## orthorhombic SrRhAl4 in Cmcm, no. 63
ML-DFT-r2SCAN results
imaginary part of the interband dielectric function at 0.5 eV: 74